Machine-learning estimates for known or invented materials (not first-principles results)

With ML-r²SCAN+U, we obtain for CsCrNb₂O₇ [P2/c, monoclinic] an energy distance to the next-lowest conduction band with the same spin orientation of 0.0 eV. With ML-r2SCAN, we obtain for Ta₂CrCo₂ [P4/mbm, tetragonal] an elastic stiffness constant C44 of 116 GPa. Calculations on Hg4HfAs4 [P42/nmc] with ML-r²SCAN+rVV10 shifted to the HSE06 gap yield an E_onset (direct absorption, α = 10/μm) of 1.5 eV. With ML-r²SCAN shifted to the HSE06 gap, we obtain for CaWON2 [R-3c] an E_onset (direct absorption, α = 1/μm) of 1.9 eV. With ML-r²SCAN+rVV10, we obtain for LiGeTe₂ [P1̄, triclinic] an n-type DOS effective mass of 0.6 m₀. With ML-r²SCAN+rVV10, we obtain for KPbSbCl₆ [P3̄1c, trigonal] an estimated E_g^SOC of 3.0 eV. With ML-r2SCAN, we obtain for magnesium metaphosphate [Pmna, orthorhombic] a highest long-wavelength LO phonon frequency ω_LO of 1352 cm^-1. Calculations on Mg2Cu2SeSF2 [P4mm] with ML-r2SCAN yield an elastic stiffness constant C12 of 47 GPa. Calculations on Ni₅H₆S [Fm3̄m, cubic] with ML-r2SCAN yield a vibrational free energy at 600 K of 32 meV atom⁻¹. With ML-r²SCAN+rVV10, we obtain for MgNi₂Pr₄ [Cmcm, orthorhombic] a Θ_D of 174 K. Calculations on Hf₂MgTi₂CuC₄ [Cmcm, orthorhombic] with ML-r2SCAN yield a V/N of 12 Å^3/atom. With ML-r²SCAN with spin–orbit coupling, we obtain for LaTl2PoSbAuBr7 [P1] a conduction-band spin splitting of 58 meV.